Surrogate-model predictions

Rh(110) on top of LaCd(100); ML-r2SCAN+rVV10; work per unit area to separate the interface into two free surfaces 4.7 J/m2
AlB2-type YSi2(11-20) on top of KI(110); ML-r2SCAN+rVV10 (remark: this method failed a lab check: work of separation); work per unit area to separate the interface into two free surfaces 0.4 J/m2
Fm-3m ScB12(110) on R-3c LaAlO3(10-14); ML-r2SCAN+rVV10 (remark: this method failed a lab check: work of separation); work per unit area to separate the interface into two free surfaces 2.5 J/m2
YN(100) on top of FeAs2(001); ML-r2SCAN+rVV10; work per unit area to separate the interface into two free surfaces 1.3 J/m2
W2C(111) covered by TiAl(101); ML-r2SCAN+rVV10 (remark: this method has passed no lab check, and failed one on pairs that react); reversible work per unit area to separate the interface into two free surfaces 3.8 J/m2
SrTl(100) on top of CaMgC2O6(10-14); ML-r2SCAN+rVV10 (remark: this method failed a lab check: work of separation); work per unit area to separate the interface into two free surfaces 0.6 J/m2
ThCl4(101) on top of LiF(100); ML-r2SCAN+rVV10; work per unit area to separate the interface into two free surfaces 0.2 J/m2
PtS(100) on top of BaSe(100); ML-r2SCAN+rVV10; work per unit area to separate the interface into two free surfaces 1.2 J/m2
P-3m1 CaMg2Sb2(0001) on P-3c1 Mg4Nb2O9(0001); ML-r2SCAN+rVV10; work per unit area to separate the interface into two free surfaces 1 J/m2
Co2FeAl(110) on top of NaInSe2(01-12); ML-r2SCAN+rVV10 (remark: this method failed a lab check: work of separation); work per unit area to separate the interface into two free surfaces 1.5 J/m2
TlF(100) on top of rhombohedral Ga2O3(01-12); ML-r2SCAN+rVV10; work per unit area to separate the interface into two free surfaces 0.5 J/m2
Mo2N(100) on top of DyCl3(010); ML-r2SCAN+rVV10 (remark: this method failed a lab check: work of separation); work per unit area to separate the interface into two free surfaces 0.8 J/m2